Surrogate-model predictions

According to estimated r2SCAN+rVV10, I4₁/amd Sn(100) covered by Cmcm CrB(111) has an interfacial work of separation of 1.9 J m⁻².

At the estimated r2SCAN+rVV10 level, Pm-3n Nb₃Ge(100) covered by Fm-3m Cu(111) shows an interfacial work of separation of 3.3 J m⁻².

According to estimated r2SCAN+rVV10, P-3m1 MgCl₂(0001) covered by Fm-3m Pb(111) (remark: this method failed a lab check: work of separation) has an interfacial work of separation of 0.2 J m⁻².

At the estimated r2SCAN+rVV10 level, Im-3m Mo(110) covered by P6₃/mmc AlTi₄N₃(0001) shows an interfacial work of separation of 5.7 J m⁻².

At the estimated r2SCAN+rVV10 level, Fm-3m HoTe(100) covered by P6₃/mmc Ti₂InN(0001) shows an interfacial work of separation of 2.3 J m⁻².

At the estimated r2SCAN+rVV10 level, P6₃mc MoN(10-10) covered by Pnma Cr₃C₂(100) shows an interfacial work of separation of 4.6 J m⁻².

According to estimated r2SCAN+rVV10, P4/mbm Ta₃B₂(111) covered by Fm-3m Rh(111) has an interfacial work of separation of 5.4 J m⁻².

According to estimated r2SCAN+rVV10, P6₃/mmc Mg(0001) covered by Pm-3m YbIn(111) has an interfacial work of separation of 1.6 J m⁻².

According to estimated r2SCAN+rVV10, Fd-3m Co₃O₄(100) covered by Pm-3m RbGeI₃(100) has an interfacial work of separation of 1.1 J m⁻².

At the estimated r2SCAN+rVV10 level, P-3m1 SrMg₂Bi₂(0001) covered by Fm-3m GeTe(110) shows an interfacial work of separation of 0.6 J m⁻².

At the estimated r2SCAN+rVV10 level, Pnnm FeSe₂(010) covered by F-43m InAs(110) shows an interfacial work of separation of 0.6 J m⁻².

According to estimated r2SCAN+rVV10, R-3m BaTiF₆(11-20) covered by R-3m RbTbSe₂(10-14) has an interfacial work of separation of 0.4 J m⁻².

At the estimated r2SCAN+rVV10 level, P4/mmm BaNb₄O₆(001) covered by Im-3m W(100) shows an interfacial work of separation of 2.6 J m⁻².

At the estimated r2SCAN+rVV10 level, Pnnm CaBr₂(010) covered by Pmn2₁ AgCd₂GaS₄(100) shows an interfacial work of separation of 0.4 J m⁻².

According to estimated r2SCAN+rVV10, I-43d Th₃P₄(110) covered by Fd-3m HfMo₂(110) (remark: this method failed a lab check: work of separation) has an interfacial work of separation of 3.5 J m⁻².

At the estimated r2SCAN+rVV10 level, P4/nmm InBi(102) on Pnma YScO3(110) (remark: this method failed a lab check: work of separation) shows an interfacial work of separation of 0.7 J m⁻².

According to estimated r2SCAN+rVV10, P2₁3 PdGa(100) covered by Fm-3m Al(111) has an interfacial work of separation of 2.2 J m⁻².

At the estimated r2SCAN+rVV10 level, Sb(0001) on Nb2C(0001) (anti-CdI2 structure) (remark: this method has passed no lab check, and failed one on pairs that react) shows an interfacial work of separation of 2.2 J m⁻².

At the estimated r2SCAN+rVV10 level, Ir(001)/CuAl2-type Ta₂Si(101) (remark: this method has passed no lab check, and failed one on pairs that react) shows an interfacial work of separation of 5.8 J m⁻².

According to estimated r2SCAN+rVV10, R-3c Ni₃C(01-12) covered by P4/mmm TiAl(101) has an interfacial work of separation of 4.5 J m⁻².

At the estimated r2SCAN+rVV10 level, Fm-3m Ir(110) on P-3m1 Sm2O2Se(01-11) (remark: this method failed a lab check: work of separation) shows an interfacial work of separation of 2 J m⁻².

According to estimated r2SCAN+rVV10, Pm-3m PbTiO₃(100) covered by Pa-3 SrN₂O₆(100) has an interfacial work of separation of 0.6 J m⁻².

At the estimated r2SCAN+rVV10 level, Pm-3m FeNi3(100) on Pnma SrNbO3(010) shows an interfacial work of separation of 3 J m⁻².

According to estimated r2SCAN+rVV10, P63/m Si3N4(0001) on Fm-3m Cs2ZrCl6(111) has an interfacial work of separation of 0.5 J m⁻².

According to estimated r2SCAN+rVV10, P4/mmm TaRu(110) on Im-3m Li(111) has an interfacial work of separation of 2.5 J m⁻².

At the estimated r2SCAN+rVV10 level, P63/mcm Sc5Si3(10-10) on Cmc21 Sr2Nb2O7(010) (remark: this method failed a lab check: work of separation) shows an interfacial work of separation of 2.4 J m⁻².

At the estimated r2SCAN+rVV10 level, P4/mmm NbRu(110) covered by Pmmn Cu₃Al(021) shows an interfacial work of separation of 3.9 J m⁻².

According to estimated r2SCAN+rVV10, Ba(110) on LaScO3(001) (orthorhombic perovskite structure) (remark: this method failed a lab check: a work of adhesion's change between two substrates) has an interfacial work of separation of 0.8 J m⁻².

According to estimated r2SCAN+rVV10, Ccce AuSn₄(110) covered by I4₁/amd WB(001) has an interfacial work of separation of 1.9 J m⁻².

According to estimated r2SCAN+rVV10, Re(0001)/MnP-type NiSi(210) (remark: this method has passed no lab check, and failed one on pairs that react) has an interfacial work of separation of 3.9 J m⁻².

At the estimated r2SCAN+rVV10 level, F-43m GaN(110) covered by Pnma CaTiO₃(100) shows an interfacial work of separation of 1.7 J m⁻².

According to estimated r2SCAN+rVV10, Pnma Co₂Si(101) covered by C2/m TaAs₂(20-1) has an interfacial work of separation of 3.2 J m⁻².